Machine-learning estimates, not calculations

| Compound | Symmetry | Case | Functional | Remark | Result |
|---|---|---|---|---|---|
| β-Si3N4 | - | Fe occupying one Si site directly beside one Be atom in place of a host Si atom | estimated HSE06 | shallow levels aren't counted | energy of the +1/0 transition below the conduction band bottom 5.6 eV |
| BN | F-43m | interstitial B next to interstitial Co | estimated HSE06 | shallow levels aren't counted | CBM-referenced depth of ε(+1/0) 2.22 eV |
| HfZrO4 | Pc | complex of the B-on-Hf substitution and the Re_Hf substitutional defect at nearest-neighbour separation, an ordered alloy | ML-predicted HSE06 | shallow levels aren't counted | 0/-1 level below the conduction band minimum 1.6 eV |
| hexagonal La2O3 | - | Mo on La's site next to Sn on La's site | ML-estimated HSE06 | shallow levels aren't counted | distance of the +4/+3 level below the conduction band 3.06 eV |
| Cu2O | Pn-3m | In_Cu-V_O complex | ML-HSE06 | shallow levels aren't counted | transition level below conduction band (+1/0) 0.85 eV |
| monoclinic HfO2 | - | F at a site normally held by O and a single Mo atom replacing Hf side by side | surrogate HSE06 | shallow levels aren't counted | depth of the +1/0 level below the CBM 1.51 eV |
| zinc-blende GaP | - | Zr at a site normally held by Ga adjacent to one Sn atom in place of a host Ga atom | estimated HSE06 | shallow levels aren't counted | energy of the +1/0 transition below the conduction band bottom 0.48 eV |
| m-ZrO2 | - | single Sr atom replacing Zr and interstitial C on neighbouring sites | surrogate HSE06 | shallow levels aren't counted | charge transition level (+2/-1) below the conduction band minimum 2 eV |
| cubic Y2O3 | Ia-3 | arsenic at an oxygen site paired with germanium substituting for yttrium | ML-HSE06 | shallow levels aren't counted | E_C − ε(+4/+3) 4.03 eV |
| 4H-SiC | - | interstitial O immediately neighbouring an extra Cl atom between lattice sites | ML-HSE06 | shallow levels aren't counted | depth of the +1/-1 level below the CBM 1.01 eV |
| silicon | - | Na_i interstitial beside an extra, interstitial C atom | estimated HSE06 | shallow levels aren't counted | transition level below conduction band (0/-1) 0.05 eV |
| zinc-blende GaSb | - | Mg on Ga's site next to Zn on Ga's site | ML-predicted HSE06 | shallow levels aren't counted | transition level below conduction band (-1/-2) 0.58 eV |